Rough figures, taken from calculations and perturbed at random

| Crystal | Symmetry | System | Method | Remark | Result |
|---|---|---|---|---|---|
| monoclinic ZrO2 | - | Nb substituting for Zr beside Ge substituting for Zr | approximate HSE06 | - | energy of the -1/-2 transition above the valence band top 4.32 eV |
| polar orthorhombic HfO2 | - | La on Hf's site next to Mg on Hf's site | approximate HSE06 | the host may rearrange around La_Hf–Mg_Hf(+2); the host may rearrange around La_Hf–Mg_Hf(+1) | depth of the +2/+1 level below the CBM 5.98 eV |
| cubic BN | - | S on N's site next to Si on B's site | approximate HSE06 | - | binding energy (positive if they attract) (Fermi level at the conduction band's bottom) 0.92 eV |
| Si-I | - | complex of substitutional Al on the Si sublattice and a vacant Si site | approximate HSE06 | - | ε(+1/0) above the valence band maximum -0.25 eV |
| hafnon (HfSiO4) | - | Al on the Si site next to Ti in place of one Hf atom | approximate HSE06 | - | -2/-3 charge-state transition energy above the VBM 7.03 eV |
| α-Al2O3 | - | O_i defect as a nearest neighbour of the O_i defect | approximate HSE06 | - | transition level for 0/-2 relative to the VBM 3.9 eV |
| rutile TiO2 | P42/mnm | F in place of one O atom paired with a F atom occupying an O site | approximate HSE06 | sensitive to the host's soft mode | binding energy with the Fermi level at the host's own trapped hole's level 0.17 eV |
| CuAu-I ordered InGaAs2 | - | nearest-neighbour configuration of a vacant Ga site and a single Sn atom replacing In, an ordered alloy | approximate HSE06 | Sn_In–v_Ga can rearrange into a lower defect; v_Ga can rearrange into a lower defect | binding energy for Sn_In(+1) + v_Ga(-3) → Sn_In–v_Ga(-2) 0.22 eV |